Estimated by a model fitted to DFT

{"formula": "hexagonal TaB2(10-11) on cubic Ir(110)", "xc": "estimated r2SCAN+rVV10", "interfacial work of separation [J m-2]": 4.71}
{"formula": "cubic Si(111) on trigonal MgBe2N2(0001)", "xc": "estimated r2SCAN+rVV10", "interfacial work of separation [J m-2]": 0.89}
{"formula": "hexagonal MnAs(10-10) on cubic SrTiO3(110)", "xc": "estimated r2SCAN+rVV10", "remark": "this method failed a lab check: work of separation", "interfacial work of separation [J m-2]": 1.22}
{"formula": "Fm-3m HfB12(100) on R-3m BaTiF6(10-10)", "xc": "estimated r2SCAN+rVV10", "remark": "this method failed a lab check: work of separation", "interfacial work of separation [J m-2]": 0.81}